Machine-learning estimates, not calculations

4H-silicon carbide, substitutional aluminum impurity at the silicon site next to vanadium at an interstitial site by ML-predicted HSE06 hybrid DFT (remark: shallow levels aren't counted) -> ε(+2/+1) − E_v 1.06 eV
HfZrO4 [Pc], missing O atom beside Ba at a Hf site, an ordered alloy by ML-estimated HSE06 (remark: shallow levels aren't counted) -> -2/-4 level relative to the VBM 5.36 eV
theta-Al2O3 [C2/m], nearest-neighbor pair of a Be_i interstitial and cadmium substituting for aluminum by estimated HSE06 -> binding energy (positive if they attract) (Cd_Al(-1) + Be_i(0) → Cd_Al–Be_i(-1)) 0.52 eV